Compound	Space group	Case	Functional	Remark	Result
Nb5Si3 in contact with BP(001)	-	-	ML-DFT-r2SCAN	-	energy per unit interface area 1.68 J m-2
BeCN2	I-4m2	Na(i)	an ML model of the study of a defect (r2SCAN, against HSE06's band edges)	further charges may be stable	E_f(defect) at EF = (EV + EC)/2 for the most favorable chemical potentials 2.43 eV